Ac1 O4 Ti2 [C2/m] by ML-r²SCAN => shear modulus 64 GPa
body-centered cubic molybdenum, S at infinite dilution by ML-r²SCAN => ΔH_sol (elemental solute reference) 1.24 eV